SnBaSeS [P6₃mc, No. 186] was studied in ML-r2SCAN+rVV10, where its effective mass of electrons equals 0.4 m0.

Within ML-DFT-r2SCAN, the In_Lu + Lu_In antisite pair in lutetium indium oxide (Lu₃In₅O₁₂) [Ia3̄d, No. 230] (charge: 0) is found to have a ΔE for site exchange of a nearby atom pair of 1.2 eV.

GaGeTe (0001) deposited on La₂O₂S (0001), lattice match 2 was studied in ML-r2SCAN+rVV10 with HSE06 band edges, where its VBM of GaGeTe relative to La₂O₂S equals 0.9 eV.

Within ML-DFT-r2SCAN, amorphous Co47Fe29P15Hf9 (remark: a learned potential made the glass; the modulus is about 15% above a fully relaxed glass's) is found to have an E-modulus of 155 GPa.

Within ML-r2SCAN with hybrid band edges, Hf₀.₆Ga₀.₄O₁.₁N₀.₄₇ on ML MoTe₂ (remark: a learned potential made the glass; this method failed a lab check) is found to have a conduction band offset (Hf₀.₆Ga₀.₄O₁.₁N₀.₄₇ relative to MoTe₂) of 1.2 eV.

V_I× in scandium indium iodide (Sc₅In₂I₃) [R3̄m, No. 166] (I-rich regime) was studied in ML-DFT-r2SCAN, where its energy of formation equals 2.9 eV.

Within ML-r2SCAN+rVV10, the (110) surface of K4Ca2Ag2BiAu5 [P4/mmm] is found to have a work function Φ of 2.7 eV.

Within ML-r2SCAN with HSE06 band edges, Sb on Sn's site in ZnSnP2 [I-42d] (remark: further charges may be stable) is found to have a (0/+) thermodynamic transition level above the valence band edge of 1.3 eV.